Estimates, from a fitted model

Columns: ML-estimated point of fusion [K]; ML-estimated volume per atom [Å³ per atom]; ML-estimated total thermal conductivity [W/(m K)]; ML-estimated Debye temperature Θ_D [K]
Li2MgGe3S8: 972 21.1 1.65 310
Cl6Na3Tb: 858 25.5 1.08 230
TlPbCl3: 631 28.9 0.346 130
CaZn2In2Sb2As2: 1054 25.5 1.51 220
LuBr3: 1227 33.2 1.48 140
NiIr7: 2294 13.86 86 380
LaB2H9: 722 10.44 3.10 350
Rb2Sn(PS3)2: 837 27.2 0.78 180
CeNb2: 1552 22.4 11.5 170
Be13Tm: 1907 9.41 54 890
KGe2: 904 27.3 7.3 230
I3OP: 429 34.7 0.80 120
ClBr: 219 30.6 1.24 130
Rb3PrBr6: 975 40.1 0.59 130
Ga2Sb: 532 23.2 29.3 210
LiGaBiCl7: 542 26.7 0.60 170